Properties predicted by machine learning for materials that may not exist (not first-principles results).

With ML-r2SCAN+rVV10 with HSE06 band edges, we obtain for the Ir (100)–monolayer antimonene interface (remark: this method failed a lab check) a Schottky barrier Φ_n of 1.00 eV. Calculations on a film of cubic Cu₂O (110) on cubic FeSi (100) with ML-r2SCAN+rVV10 with HSE06 band edges yield a valence band lineup (Cu₂O measured from FeSi) of -0.28 eV. With ML-DFT (r2SCAN), we obtain for Sm on GaP(001) a γ_int of -3.17 J/m^2. With ML-r2SCAN+rVV10 with HSE06 band edges, we obtain for monolayer WSSe (S side down) on HfSiS (remark: this method failed a lab check) a Schottky barrier Φ_n of 0.79 eV.